Q: What does ML-r²SCAN+rVV10 give for amorphous Ge12Te35S26Se27 (remark: a learned potential made the glass)?
A: The mean coordination number ⟨r⟩ is 2.3.